Surrogate-model predictions

We ran estimated HSE06 on a vacancy–C defect pair (V_Al–C_O) in sapphire (Al2O3) and found that its Eb for C_O^{•••} + V_Al^{×} -> (C_O-V_Al)^{•••} (positive = bound) is 7.51 eV. We ran ML-estimated HSE06 on a Mg–Be defect pair (Mg_Ti–Be_Ti) in anatase TiO2 (space group I41/amd, tetragonal) and found that its Eb for Fermi level in the middle of the gap (positive = bound) is -0.28 eV. We ran estimated HSE06 on Mo on Al's site next to interstitial Ni in wurtzite AlN (space group P63mc) and found that its Eb for Mo_Al^{••} + Ni_i^{••} -> (Mo_Al-Ni_i)^{••••} (positive = bound) is -1.85 eV. We ran surrogate HSE06 on Te on O's site next to Zr on Zn's site in InGaZnO4 (space group P2/m) (an ordered alloy) (remark: shallow levels aren't counted) and found that its (4+/2+) transition level above the valence band is 0.62 eV.